Estimates, from a fitted model

Columns: ML-estimated band-gap energy [eV]; ML-estimated Debye temperature Θ_D [K]; ML-estimated melting point [K]; ML-estimated thermal conductivity [W/(m K)]; ML-estimated formation enthalpy [eV per atom]
MgBa2Zn2Se5 2.69 230 1400 0.8 -1.59
B0.9Sn0.1 1.51 830 1900 32 0.02
HgBr0.05Te0.95 0.34 130 860 1.0 -0.18
Cr2.04Se2.7O0.3 0.80 280 1400 2.4 -0.80
KGaS2 3.65 250 1200 2.8 -1.26
Na0.25Li0.75GaS2 3.83 330 1200 3.7 -1.21
Cs1.96Rb0.04AgBiBr6 2.14 140 820 0.35 -1.26
Na3CaMnN3 [R-3] 1.00 430 1200 3.6 -0.53
Sr0.1Na0.9NbCu2As4 0.93 240 1100 7.2 -0.37
MgTi2(AsO5)2 3.24 540 1400 3.2 -2.42
SrFe4NiO8 1.79 470 1700 4.1 -1.91
Zn0.16V1.84Ca2O7 2.83 460 1400 2.7 -2.91
KGaGe5Te12 0.79 160 760 0.75 -0.27
BaCeCuSe3 [Pnma] 1.68 220 1500 1.0 -1.81
BiOCl0.4Br0.6 2.84 180 910 1.0 -1.29
Co2PIO4 3.34 310 1300 2.9 -1.68
GeH2S4Zn 3.32 300 840 3.0 -0.55
BrN 3.26 120 240 2.0 0.23
CaB2Ti3O10 3.38 610 1600 2.7 -3.14
In2NiO4 [P-3m1] 2.54 400 2000 6.9 -1.70
Ge3Ir2 [Pbcn] 0.63 270 1500 8 -0.35
H6C2SeOCl2 3.86 220 330 1.2 -0.38
GeAg2SnSe4 1.16 160 870 0.35 -0.28
P0.1As0.9I3 2.30 110 370 0.56 -0.13
Cs2HgS2 3.31 120 890 0.63 -1.01
Cu3Hg2Na3S8 1.45 220 880 0.9 -0.56
Na2.5Y0.76Nb0.24Cl6 4.12 230 780 0.80 -2.18
RbErMgSe3 2.93 200 1500 1.4 -1.80
CuAs7Sb0.1P0.9S7Cl 1.67 190 630 1.1 -0.21
As5BrO7 3.59 240 670 1.9 -1.27
Pt0.97S1.95Se0.05 0.91 250 1300 48 -0.36
Ag3As7GeF 0.97 220 820 0.8 -0.17